Surrogate-model predictions

Task: estimate the surrogate HSE06 result for interstitial lithium beside beryllium on the zirconium site in ZrSiO4 (I41/amd).
Answer: binding energy for Be_Zr(-2) + Li_i(+1) → Be_Zr–Li_i(-1) 1.87 eV

Q: What does ML-estimated HSE06 give for the Na_Cd-Mn_i complex in zinc-blende CdTe (F-43m) (remark: shallow levels aren't counted)?
A: The energy of the +1/0 transition below the conduction band bottom is 0.79 eV.